Predictions of a model fitted to DFT for real and hypothetical materials (not simulated directly)

Calculations on the CoAl(110)/CaSnO<sub>3</sub>(001) interface with ML-r2SCAN+rVV10 (remark: this method failed a lab check) yield a reversible work per unit area to separate the interface into two free surfaces of 2.31 J/m^2.
Calculations on the RuAl(110)/Li<sub>3</sub>PO<sub>4</sub>(010) interface with ML-r2SCAN+rVV10 (remark: this method failed a lab check) yield a reversible work per unit area to separate the interface into two free surfaces of 0.64 J/m^2.